Surrogate-model predictions

bulk 2H-WS2, 1NN complex of one Cl atom in place of a host S atom with the Be-on-W substitution
functional: surrogate HSE06
remark: shallow levels aren't counted
-1/-2 charge-state transition energy above the VBM: 0.63 eV

anatase TiO2 (space group I41/amd), F on O's site next to P on O's site
functional: ML-predicted HSE06
binding energy of the 0 complex: 0.2 eV

4H-SiC, complex of Mg at a Si site and Sb in place of one Si atom
functional: estimated HSE06
remark: shallow levels aren't counted
transition level above valence band (0/-1): 0.79 eV

wurtzite GaN (space group P63mc), nearest-neighbor pair of a Cr_i interstitial and rhenium replacing a gallium atom
functional: ML-estimated HSE06
neutral complex dissociation energy: 1.65 eV

α-Al2O3, nearest-neighbour pair of Br at a site normally held by O and substitutional Sn on the Al site
functional: ML-predicted HSE06
complex binding energy with E_F at mid-gap: -0.39 eV

β-Ga2O3, nearest-neighbor pair of Te on the O site and Sc in place of one Ga atom
functional: ML-HSE06
E_B (neutral): -0.08 eV

α-quartz SiO2, nearest-neighbor pair of interstitial fluorine and a S_O substitution
functional: estimated HSE06
remark: shallow levels aren't counted
0/-1 level below the conduction band minimum: 4.34 eV

beta-Si3N4 (space group P63/m), nearest-neighbor pair of sodium replacing a silicon atom and aluminum in place of one silicon atom
functional: surrogate HSE06
stabilization energy of the pair in Al_Si(0) + Na_Si(+1) → Al_Si–Na_Si(+1): 0.76 eV